Machine-learning estimates, not calculations

| Formula | Case | Method | Remark | E(-/2-) - E_VBM [eV] |
|---|---|---|---|---|
| cubic Y2O3 | complex of strontium incorporated on the yttrium sublattice and a vanadium interstitial defect | ML-predicted HSE06 | shallow levels aren't counted | 5.57 |